Estimates for ideal, clean interfaces

According to ML-estimated r2SCAN+rVV10, OsB2(210) covered by Au(111) (remark: this method has passed no lab check, and failed one on pairs that react) has a work of separation of 2.4 J/m².
At the ML-estimated r2SCAN+rVV10 level, TiSi(110) covered by W(110) (remark: this method has passed no lab check, and failed one on pairs that react) shows a work of separation of 3.9 J/m².
According to ML-estimated r2SCAN+rVV10, PtSi(011) covered by Co(0001) (remark: this method has passed no lab check, and failed one on pairs that react) has a work of separation of 3.2 J/m².
At the ML-estimated r2SCAN+rVV10 level, body-centered cubic Ra(110) on cubic YB12(110) shows a work of separation of 2.4 J/m².
According to ML-estimated r2SCAN+rVV10, trigonal Ag2F(01-11) on hexagonal WC(10-10) has a work of separation of 1.6 J/m².
According to ML-estimated r2SCAN+rVV10, tetragonal Si3Ge(112) [diamond structure (110)] on cubic SrN2O6(110) has a work of separation of 1 J/m².
According to ML-estimated r2SCAN+rVV10, cubic Nb3Pt(111) on hexagonal ZnS(10-10) (remark: this method failed a lab check: work of separation) has a work of separation of 2.5 J/m².
At the ML-estimated r2SCAN+rVV10 level, cubic K2SiF6(111) on hexagonal WS2(0001) shows a work of separation of 0.2 J/m².